Estimated by a model fitted to DFT

Formula & System & Functional & Remark & Result \\
\hline
polar orthorhombic HfO2 & Sc-on-Hf substitution directly beside Li at an interstitial site & ML-estimated HSE06 & shallow levels aren't counted & thermodynamic charge transition level (0/-2) from the valence band 5.71 eV \\
4H-SiC & P-on-Si substitution and Ge substituting for C side by side & estimated HSE06 & - & binding energy (positive if they attract) (Ge_C(0) + P_Si(+1) → Ge_C–P_Si(+1)) 0.46 eV \\